Values estimated by a neural network for materials that may not exist:

## ordered K0.5Li0.5CuTe in C2/m, (110) face, from the bulk band edges
ML-DFT-HSE06 results
ionization potential: 4.1 eV

## Mg4Zn10Ge3O20 in I4/mmm, (102) surface, from the bulk band edges
ML-r2SCAN+U results
ionization potential: 5.9 eV

## FeI in P63mc, (21-30) surface, from the bulk band edges
ML-r2SCAN+rVV10 results
ionization potential: 5.0 eV

## CrBiO(TlO4) in Cmc21, (100) face, from the bulk band edges
ML-DFT-r2SCAN results
ionization potential: 6.6 eV

## InTiTaO6 in P-31c, (11-22) face, from the bulk band edges
ML-DFT-r2SCAN results
ionization potential: 7.7 eV

## BaPr2MnS5 in I4/mcm, (110) face, from the bulk band edges
ML-DFT-HSE06 results
remark: 4f levels left out
ionization potential: 5.2 eV

## Ba6PtTi2O12Cl2 in P-3m1, (01-13) face, from the bulk band edges
ML-DFT-HSE06 results
ionization potential: 4.9 eV

## Pb4MnSb6S14 in P21/c, (10-1) surface, from the bulk band edges
ML-DFT-HSE06 results
ionization potential: 5.3 eV

## ordered Ba0.875Sr0.125Nb2O6 in Fmm2, (110) face, from the bulk band edges
ML-DFT-r2SCAN results
ionization potential: 6.5 eV

## NaCaN in P42/mmc, (101) face, from the bulk band edges
ML-DFT-HSE06 results
ionization potential: 2.5 eV

## NaCaBN2 in I-4m2, (100) face, from the bulk band edges
ML-DFT-HSE06 results
ionization potential: 3.6 eV

## CuScHf3Ge4Se12 in P21, (20-1) face, from the bulk band edges
ML-DFT-HSE06 results
ionization potential: 5.4 eV

## RbCdI3 in Pnma, (001) surface, from the bulk band edges
ML-DFT-HSE06 results
ionization potential: 6.5 eV

## Sr3FeSnO8 in Pnma, (110) surface, from the bulk band edges
ML-DFT-HSE06 results
ionization potential: 5.7 eV

## Cd2Si3Se4S4 in P-4, (120) face, from the bulk band edges
ML-DFT-HSE06 results
ionization potential: 7.0 eV

## lithium hexafluorosilicate in Fm-3m, (111) face, from the bulk band edges
ML-DFT-HSE06 results
ionization potential: 10.5 eV

## Ba3Pu2O5S2 in I4/mmm, (116) face, from the bulk band edges
ML-r2SCAN+U results
ionization potential: 3.8 eV

## CsRbKBi in F-43m, (100) face, from the bulk band edges
ML-r2SCAN+rVV10 results
ionization potential: 1.9 eV

## Ba2MnTeO6 in Fm-3m, (100) face, from the bulk band edges
ML-DFT-HSE06 results
ionization potential: 3.6 eV

## Ga2Ge2Sb4Ru6O11 in P21/c, (11-1) surface, from the bulk band edges
ML-DFT-r2SCAN results
ionization potential: 4.7 eV

## Bi3ScS6 in Cmc21, (110) face, from the bulk band edges
ML-r2SCAN+rVV10 results
ionization potential: 6.0 eV

## K2Zn3S4 in P2/c, (100) face, from the bulk band edges
ML-DFT-r2SCAN results
ionization potential: 4.3 eV

## InNb3O6 in R-3, (21-34) face, from the bulk band edges
ML-DFT-r2SCAN results
ionization potential: 4.1 eV

## SrAg2MgV2O8 in P-3, (01-11) surface, from the bulk band edges
ML-DFT-HSE06 results
ionization potential: 7.3 eV